Neural-network predictions for real and hypothetical materials:

ML-r²SCAN+rVV10 run on amorphous Hf82P18 oxide (remark: a learned potential made the glass) finished: ρ = 7.94 g/cm3
ML-HSE06+SOC run on Mg0.25Zn0.75O/Al0.125Ga0.875N on GaN(0001) (remark: this method failed a lab check) finished: Ev(first layer) - Ev(second layer) = -0.04 eV
ML-r²SCAN with HSE06 band edges run on interface between palladium hydride and aluminum arsenide (001) (remark: this method failed a lab check) finished: n-SBH = 0.92 eV
ML-r2SCAN run on BiIn2Se4 in I4/m finished: conduction-band effective mass = 0.90 m_0
ML-r²SCAN, quasi-harmonic to first order run on Ag9Mg2Si2 in I-43m finished: mean linear thermal expansion coefficient at 300 K from r2SCAN = 21.6 ppm/°C
ML-r2SCAN run on Te6Ga2Al(131) surface in C2/m finished: WF = 5.13 eV
ML-r2SCAN run on Ag4CdF7 in C2/m finished: formation energy from the elements = -1.45 eV/atom
ML-r2SCAN run on interface between WNi4 and silicon(111) finished: interfacial energy = -0.75 J/m²
ML-r²SCAN with HSE06 band edges run on interface between MoPt2Si3 and SiGe(110) (remark: this method failed a lab check) finished: n-SBH = 0.84 eV
ML-r2SCAN run on LaTi2FeMoN12 in P2/m finished: predicted bandgap = 0.00 eV
ML-r²SCAN+rVV10 run on bilayer ZnNa2Se6 (remark: this method failed a lab check) finished: separation work = 0.318 J/m²
ML-r2SCAN run on amorphous tin gallium germanium oxide (Sn0.83Ga0.1Ge0.07O1.95) (remark: a learned potential made the glass) finished: zero-frequency dielectric constant = 14.2
ML-r2SCAN run on film of PtV on hafnium oxide (remark: a learned potential made the glass; this method failed a lab check) finished: effective workfunction Φ_eff = 4.22 eV
ML-r2SCAN run on Y3ZrRh4(001) surface in P4/mmm finished: surface energy = 1.59 J/m²
ML-HSE06 run on SrTa2Si4O14 in Cm finished: predicted bandgap = 5.71 eV
ML-r2SCAN run on BiGa2OF7 in Imm2 finished: effective mass of holes = 3.6 m_0
ML-r²SCAN+rVV10 run on Cu3Au(111)–ML platinum disulfide interface finished: ideal work of separation (unrelaxed) = 1.12 J/m²
ML-r2SCAN run on BaY2TiO6 in Pnma, at 300 K finished: κ_lat without phonon-isotope scattering = 3.5 W/(m K)
ML-r²SCAN with HSE06 band edges run on Na2HgO2 in I4/mmm, Ho on Na's site, in the growth that favours it most (remark: further charges may be stable) finished: ΔHf (EF = E_VBM + Eg/2) = 2.23 eV
ML-r2SCAN run on Ru3Ga in Pmma finished: ωp = 4.22 eV
ML-r²SCAN+rVV10 run on CsAlP2SeS6 in C2 finished: effective mass of holes = 2.30 m_0
ML-HSE06 run on Ba4Al2ON4 in Cmce finished: predicted bandgap = 2.65 eV
ML-r2SCAN run on K2MnP2O7(201) surface in P2_1/c finished: VBM depth below vacuum = 4.08 eV
ML-r²SCAN with HSE06 band edges run on interface between ErAu and silicon(100), with interfacial W (remark: this method failed a lab check; 4f levels left out) finished: n-SBH = 0.23 eV